Within ML-r2SCAN+rVV10, amorphous 51.9ZnO·23Al2O3·20.7Sc2O3·4.4Ga2O3 (remark: a learned potential made the glass) is found to have a Young's modulus E of 117 GPa.

Within ML-r2SCAN+rVV10, amorphous Ge51Te31Se18 (remark: a learned potential made the glass) is found to have a Young's modulus E of 30.7 GPa.

Within ML-r2SCAN+rVV10, amorphous 58.2PbO·25.5Nb2O5·16.3Bi2O3 (remark: a learned potential made the glass) is found to have a Young's modulus E of 40.8 GPa.

Within ML-r2SCAN+rVV10, amorphous Ca23Se77 (remark: a learned potential made the glass) is found to have a Young's modulus E of 21.5 GPa.

Within ML-r2SCAN+rVV10, amorphous 38.2Nb2O5·33.6WO3·14.5La2O3·13.7TiO2 (remark: a learned potential made the glass) is found to have a Young's modulus E of 57 GPa.

amorphous Mg45Ge41Ca14 oxide was studied in ML-r2SCAN+rVV10 (remark: a learned potential made the glass), where its Young's modulus E equals 94 GPa.

amorphous 71.1SiO2·16.3In2O3·4.2Al2O3·8.4MgO was studied in ML-r2SCAN+rVV10 (remark: a learned potential made the glass), where its Young's modulus E equals 80 GPa.

amorphous Co72Cr5Si11P12 was studied in ML-r2SCAN (remark: a learned potential made the glass; the modulus is about 15% above a fully relaxed glass's), where its Young's modulus E equals 168 GPa.